Estimated by a model fitted to DFT

## LaH<sub>2</sub>(111) on LaMg<sub>2</sub>(111)
ML-r2SCAN+rVV10 results
work of separation (WoS): 1.2 J m⁻²

## CrO<sub>2</sub>(100) on trigonal GeO<sub>2</sub>(01-11)
ML-r2SCAN+rVV10 results
remark: this method failed a lab check: work of separation
work of separation (WoS): 1.9 J m⁻²